These calculated values have been blurred a little, so none is exact.

The approximate r2SCAN functional places the three-dimensional migration energy for F_i migration in bcc Mo (Im-3m) at 0.27 eV.
Within the approximate r2SCAN approximation, the three-dimensional migration energy for vacancy-mediated Au diffusion on the Ta sublattice in bcc Ta (Im-3m) takes the value 1.2 eV.
Note on vacancy-mediated N diffusion on the O sublattice in wurtzite BeO (P63mc, charge state -1) (remark: At the highest saddle the closed shell isn't the lowest electronic state): E_mig within the (0 0 1) plane with approximate HSE06 is 5.4 eV.
Estimated three-dimensional migration energy for vacancy-mediated Fe diffusion on the Al sublattice in corundum Al2O3 (R-3c, charge state -3, unpaired electrons: 5) (remark: 1 of the search's elastic bands or relaxations gave no result, which could hide a lower path) (approximate HSE06): 2.90 eV.
For Ca migration by the interstitial mechanism in AlAs (F-43m, zinc-blende, charge +2), the approximate r2SCAN three-dimensional migration energy is about 1.65 eV.
